compound & symmetry & functional & shear wave velocity [km s⁻¹] \\
\hline
HfPI & C2/m & ML-r²SCAN+rVV10 & 1.7 \\